Estimates, from a fitted model

# ML-estimated enthalpy of formation [eV per atom]; ML-estimated thermal conductivity [W m⁻¹ K⁻¹]; ML-estimated melting point [K]; ML-estimated hardness [gigapascals]; ML-estimated volume modulus [GPa]
niobium cobalt germanide Nb4Co7Ge6 is -0.41 6.3 1672 10.2 200
praseodymium silver sulfide PrAgS2 is -1.55 1.02 1533 1.54 65
FeIS is -0.43 3.37 944 2.01 23
Na4Al2O5 is -2.59 3.32 1452 4.54 71
La-Pb compound LaPb2 is -0.62 12.5 1351 1.31 49
KTl is -0.21 3.03 659 0.492 15
TiH2O3 is -2.13 2.97 861 4.35 60
Ca3TeO6 is -2.73 3.40 2366 6.7 130
Ge2NdGa is -0.61 13.4 1102 3.09 77
Au10Sn3 is -0.09 34.0 863 1.98 120
NBr3 is 0.20 1.33 249 0.56 8.0
iridium iodide IrI3 [No. 12] is -0.22 1.96 819 1.50 22
TlH3O3 is -0.91 1.88 625 1.67 44
iron sodium selenide FeNa4Se3 is -1.07 1.93 1112 1.11 28
Na2CaSi2O6 is -3.00 2.22 1440 5.6 71
palladium telluride Pd3Te is -0.31 9.9 1205 2.44 130
Hf-Ag compound HfAg is -0.13 42.7 1689 2.01 130
Hg2CrS4 is -0.47 0.87 1012 1.47 33
YBrS is -2.33 2.85 1500 1.78 25
Ca7Cl2F12 is -4.02 3.33 1433 1.63 75
Li3NO3W is -1.96 3.08 1221 3.74 50
ZrNF is -2.80 6.5 2105 11.7 170
H2MoO4 is -1.53 2.44 584 2.46 29
Ge6O8Zr is -1.80 2.14 1136 4.34 50